According to ML-r2SCAN meta-GGA, melt-quenched amorphous B13Cu4Fe71Mo12 (remark: a learned potential made the glass) has a density of 7.92 g/cm³. At the ML-r2SCAN+rVV10 level, glassy Al0.88Ba0.12OxNy (N/(N+O) = 0.32) (remark: a learned potential made the glass) shows a density of 3.52 g/cm³. According to ML-r2SCAN+rVV10, glassy Hf0.63Zr0.22Mg0.15O1.85 (remark: a learned potential made the glass) has a density of 7.94 g/cm³. At the ML-r2SCAN+rVV10 level, glassy As14Ge8Se78 (remark: a learned potential made the glass) shows a density of 4.26 g/cm³. At the ML-r2SCAN meta-GGA level, melt-quenched amorphous Co77Si5Ta18 (remark: a learned potential made the glass) shows a density of 10.94 g/cm³. At the ML-r2SCAN+rVV10 level, glassy Ge17Sb24Se50Sn9 (remark: a learned potential made the glass) shows a density of 5.23 g/cm³. At the ML-r2SCAN+rVV10 level, amorphous Ga2O3-doped SiO2 (9.3 mol% Ga2O3) (remark: a learned potential made the glass) shows a density of 2.52 g/cm³. At the ML-r2SCAN+rVV10 level, glassy Ta0.7Nb0.17La0.13O2.37 (remark: a learned potential made the glass) shows a density of 6.88 g/cm³.